Values estimated by a neural network for materials that may not exist (not first-principles results):

compound & symmetry & case & theory & result \\
\hline
(4 0 $\bar{1}$) NaZnBi$_6$ surface & C2/m & - & an ML model of the study of adsorption in HSE06 (starting from r²SCAN's structures) & adsorption energy of CO by HSE06 -0.2 eV \\
Hf & P6$_3$/mmc & dilute Ga impurity & ML-r²SCAN & heat of solution from its element -0.6 eV \\